{"formula": "CrW₂O₆", "sg": "P4₂/mnm, tetragonal", "xc": "ML-r2SCAN", "longitudinal sound speed [km/s]": 6.81}
{"formula": "UPd₃Ga₂", "sg": "P3̄m1, trigonal", "xc": "ML-r2SCAN", "longitudinal sound speed [km/s]": 3.94}
{"formula": "Hg14P4Br7O36", "sg": "P-1", "xc": "ML-r²SCAN+rVV10", "longitudinal sound speed [km/s]": 3.05}
{"formula": "Co₂PdSn₄", "sg": "R3̄m, rhombohedral", "xc": "ML-r2SCAN", "longitudinal sound speed [km/s]": 4.47}